Output of a DFT surrogate for possibly hypothetical materials (not first-principles results)

We ran ML-r2SCAN+rVV10 on amorphous silicon-selenium-sulfur (18 at.% Si, 33 at.% Se and 49 at.% S) (remark: a learned potential made the glass) and found that its formation energy is -0.26 eV atom⁻¹.

We ran ML-r2SCAN+rVV10 on amorphous germanium-antimony-tellurium-selenium (17 at.% Ge, 49 at.% Sb, 25 at.% Te and 9 at.% Se) (remark: a learned potential made the glass) and found that its formation energy is 0.06 eV atom⁻¹.

When amorphous Mg26.7Sr25.7O38.1N9.5 is calculated with ML-r2SCAN+rVV10 (remark: a learned potential made the glass), the formation energy is -2.38 eV atom⁻¹.

We ran ML-r2SCAN+rVV10 on amorphous indium-germanium-tellurium (11 at.% In, 47 at.% Ge and 42 at.% Te) (remark: a learned potential made the glass) and found that its formation energy is 0.01 eV atom⁻¹.

We ran ML-r2SCAN+rVV10 on amorphous H66Al20N6Ga8 at 1.886 g/cm³ (remark: a learned potential made the glass) and found that its formation energy is -0.25 eV atom⁻¹.

We ran ML-r2SCAN+rVV10 on amorphous Zn48Si20Zr17B15 oxynitride with 7% N (remark: a learned potential made the glass) and found that its formation energy is -2.36 eV atom⁻¹.

When amorphous Y46La43Zr11 oxynitride with 40% N is calculated with ML-r2SCAN+rVV10 (remark: a learned potential made the glass), the formation energy is -2.80 eV atom⁻¹.

We ran ML-r2SCAN+rVV10 on amorphous In79Mg14Al7 oxide (remark: a learned potential made the glass) and found that its formation energy is -2.01 eV atom⁻¹.

When amorphous Fe69B22Ti9 is calculated with ML-r²SCAN (remark: a learned potential made the glass), the formation energy is -0.03 eV atom⁻¹.

We ran ML-r2SCAN+rVV10 on amorphous Si-B-P-O (cation ratio Si:B:P = 43:34:23) (remark: a learned potential made the glass) and found that its formation energy is -2.64 eV atom⁻¹.

We ran ML-r2SCAN+rVV10 on amorphous B82Mg12Ba6 oxide (remark: a learned potential made the glass) and found that its formation energy is -2.65 eV atom⁻¹.

We ran ML-r2SCAN+rVV10 on amorphous Hf-Zn-Si-O (cation ratio Hf:Zn:Si = 69:16:15) (remark: a learned potential made the glass) and found that its formation energy is -3.36 eV atom⁻¹.

We ran ML-r2SCAN+rVV10 on amorphous Si60P25Al15 oxide (remark: a learned potential made the glass) and found that its formation energy is -2.82 eV atom⁻¹.

We ran ML-r2SCAN+rVV10 on amorphous Si69Ca31 oxynitride with 35% N (remark: a learned potential made the glass) and found that its formation energy is -2.42 eV atom⁻¹.

We ran ML-r²SCAN on amorphous iron-zirconium-silicon-phosphorus (59 at.% Fe, 13 at.% Zr, 16 at.% Si and 12 at.% P) (remark: a learned potential made the glass) and found that its formation energy is -0.28 eV atom⁻¹.

We ran ML-r2SCAN+rVV10 on amorphous Sn-Ga-Si-Zn-O (cation ratio Sn:Ga:Si:Zn = 51:25:13:11) (remark: a learned potential made the glass) and found that its formation energy is -1.94 eV atom⁻¹.

When amorphous antimony-selenium-sulfur (12 at.% Sb, 39 at.% Se and 49 at.% S) is calculated with ML-r2SCAN+rVV10 (remark: a learned potential made the glass), the formation energy is 0.05 eV atom⁻¹.

We ran ML-r2SCAN+rVV10 on amorphous arsenic-selenium-sulfur (23 at.% As, 17 at.% Se and 60 at.% S) (remark: a learned potential made the glass) and found that its formation energy is 0.03 eV atom⁻¹.

When amorphous Ge7As5Se81Te7 is calculated with ML-r2SCAN+rVV10 (remark: a learned potential made the glass), the formation energy is 0.02 eV atom⁻¹.

We ran ML-r2SCAN+rVV10 on amorphous germanium-silicon-tellurium-selenium (10 at.% Ge, 12 at.% Si, 66 at.% Te and 12 at.% Se) (remark: a learned potential made the glass) and found that its formation energy is -0.01 eV atom⁻¹.

We ran ML-r2SCAN+rVV10 on amorphous Si-Mg-Sr-O (cation ratio Si:Mg:Sr = 42:34:24) (remark: a learned potential made the glass) and found that its formation energy is -3.11 eV atom⁻¹.

We ran ML-r2SCAN+rVV10 on amorphous Si46Se44S10 (remark: a learned potential made the glass) and found that its formation energy is -0.30 eV atom⁻¹.

When amorphous cobalt-iron-hafnium-boron (44 at.% Co, 29 at.% Fe, 10 at.% Hf and 17 at.% B) is calculated with ML-r²SCAN (remark: a learned potential made the glass), the formation energy is -0.05 eV atom⁻¹.

We ran ML-r2SCAN+rVV10 on amorphous Pb38Si36Hf26 oxide (remark: a learned potential made the glass) and found that its formation energy is -2.74 eV atom⁻¹.

We ran ML-r2SCAN+rVV10 on amorphous Zn-Mg-In-Ga-O (cation ratio Zn:Mg:In:Ga = 68:16:9:7) (remark: a learned potential made the glass) and found that its formation energy is -1.79 eV atom⁻¹.

We ran ML-r2SCAN+rVV10 on amorphous Si25Ga10Se65 (remark: a learned potential made the glass) and found that its formation energy is -0.42 eV atom⁻¹.

When amorphous Zr59Hf30Nb11 oxide is calculated with ML-r2SCAN+rVV10 (remark: a learned potential made the glass), the formation energy is -3.58 eV atom⁻¹.

When amorphous (Hf0.74Ti0.26)O2 is calculated with ML-r2SCAN+rVV10 (remark: a learned potential made the glass), the formation energy is -3.63 eV atom⁻¹.

We ran ML-r²SCAN on amorphous Fe77Nb12C8B3 (remark: a learned potential made the glass) and found that its formation energy is 0.14 eV atom⁻¹.

We ran ML-r²SCAN on amorphous zirconium-zinc (77 at.% Zr and 23 at.% Zn) (remark: a learned potential made the glass) and found that its formation energy is -0.02 eV atom⁻¹.

When amorphous Si30.4Nb5.1Ta3.9O14.5N46 is calculated with ML-r2SCAN+rVV10 (remark: a learned potential made the glass), the formation energy is -1.49 eV atom⁻¹.

When amorphous Ga-doped SiO2 (4 cation % Ga) is calculated with ML-r2SCAN+rVV10 (remark: a learned potential made the glass), the formation energy is -2.94 eV atom⁻¹.